Machine-learning estimates for real and hypothetical materials (not first-principles results):

At the ML-r2SCAN+rVV10 level, amorphous GeO$_2$–SnO$_2$ (76 mol% GeO$_2$, 24 mol% SnO$_2$) (remark: a learned potential made the glass) shows a Young's modulus of 57 GPa.

According to ML-r2SCAN+rVV10, amorphous HfO$_2$–ZrO$_2$–La$_2$O$_3$ (69.9 mol% HfO$_2$, 20.8 mol% ZrO$_2$, 9.3 mol% La$_2$O$_3$) (remark: a learned potential made the glass) has a Young's modulus of 131 GPa.

According to ML-r2SCAN+rVV10, amorphous Si$_{0.52}$La$_{0.25}$Ti$_{0.23}$O$_{0.75}$N$_{0.75}$ (remark: a learned potential made the glass) has a Young's modulus of 121 GPa.

At the ML-r2SCAN+rVV10 level, amorphous Ba$_{0.34}$Al$_{0.33}$Mg$_{0.17}$Si$_{0.16}$O$_{1.03}$N$_{0.2}$ (remark: a learned potential made the glass) shows a Young's modulus of 76 GPa.